These calculated values have been blurred a little, so none is exact

Compound  Symmetry  Case  Method  Remark  Result
cubic Y2O3  -  hydrogen at an interstitial site adjacent to substitutional silicon on the yttrium site (H(i)–Si(Y))  approximate HSE06 hybrid DFT  -  Eb for (Si(Y)–H(i))•• formed from Si(Y)• + H(i)• (positive = bound) 0.34 eV
α-Al2O3  R-3c  Ge on Al's site next to Ti on Al's site  approximate HSE06 hybrid DFT  some electrons of Ge_Al–Ti_Al(-3) may be the host's own  (3-/4-) level relative to the valence band maximum 7.91 eV
zinc-blende GaAs  -  substitutional tin on the gallium site adjacent to substitutional sulfur on the arsenic site (Sn(Ga)–S(As))  approximate HSE06 hybrid DFT  -  Eb for (S(As)–Sn(Ga))× formed from S(As)• + Sn(Ga)• + 2 e⁻ (positive = bound) 0.79 eV
zinc-blende Si0.5Ge0.5  No. 216  oxygen at an interstitial site adjacent to a silicon vacancy defect (O(i)–v(Si)), ordered arrangement of the alloy atoms  approximate HSE06 hybrid DFT  v_Si–O_i(0) can rearrange into a lower defect; at or just beyond a band edge in HSE06  (1+/0) level relative to the valence band maximum 0.26 eV